A fitted model's guesses for materials that may not exist.

ML-r2SCAN gives K2TlGaSn4 (space group P3221) a density of states effective mass for electrons of 0.66 m0.
ML-r2SCAN+rVV10 gives AlSe2 (space group P1, #1) a density of states effective mass for electrons of 1.32 m0.